Crystal; Symmetry; Method; Formation energy [eV/atom]
CaRuSiSe5; Pmmn; ML-r²SCAN; -0.81
Sc6Ag3SnRh2; I-4; ML-r²SCAN; -0.57